Q: What does ML-r²SCAN give for amorphous HfSiO4 with a crystalline ScTaN2 overlayer, with 7 O/nm² at the interface (remark: a learned potential made the glass; this method failed a lab check)?
A: The WF_eff is 4.76 eV.

Task: estimate the ML-r²SCAN result for amorphous ZrO2 with a largely disordered ScTa overlayer (remark: a learned potential made the glass; this method failed a lab check).
Answer: WF_eff 3.55 eV

Task: estimate the ML-r²SCAN result for amorphous SiO2 with a BaTi overlayer (remark: a learned potential made the glass; this method failed a lab check).
Answer: WF_eff 2.79 eV

Task: estimate the ML-r²SCAN result for amorphous HfO2 with a Mo3Fe overlayer (remark: a learned potential made the glass; this method failed a lab check).
Answer: WF_eff 3.88 eV

Task: estimate the ML-r²SCAN result for amorphous HfSiO4 with a Pb overlayer, with 2 O/nm² at the interface (remark: a learned potential made the glass; this method failed a lab check).
Answer: WF_eff 4.74 eV

Q: What does ML-r²SCAN give for amorphous SiO2 with a crystalline Nb3TiC4 overlayer (remark: a learned potential made the glass; this method failed a lab check)?
A: The WF_eff is 4.13 eV.

Q: What does ML-r²SCAN give for amorphous SiO2 with a Pd3Nb overlayer (remark: a learned potential made the glass; this method failed a lab check)?
A: The WF_eff is 4.43 eV.

Q: What does ML-r²SCAN give for amorphous Al2O3 with a HfSn overlayer, with 7 O/nm² at the interface (remark: a learned potential made the glass; this method failed a lab check)?
A: The WF_eff is 4.28 eV.